Surrogate-model predictions

compound, theory, remark, work of separation [J/m2]
PdS2(001)/GaP(100), surrogate r2SCAN+rVV10, -, 0.5
Pm-3m LaSn3(100) on P63/mmc YSF(0001), surrogate r2SCAN+rVV10, this method failed a lab check: work of separation, 0.9
Ti2GaC(0001)/Ru(0001), surrogate r2SCAN+rVV10, -, 5.6
P3121 GeO2(10-10) on R-3m Bi2Te2Se(0001), surrogate r2SCAN+rVV10, -, 0.6
Sm(0001)/IrGe(001), surrogate r2SCAN+rVV10, -, 3.7
Fd-3m ZrW2(100) on P63mc ZnO(10-10), surrogate r2SCAN+rVV10, this method failed a lab check: work of separation, 2.9
SrTl(110)/ScNi2(100), surrogate r2SCAN+rVV10, -, 2
P63/mmc SrAgP(10-12) on R-3m RbSmSe2(0001), surrogate r2SCAN+rVV10, -, 0.3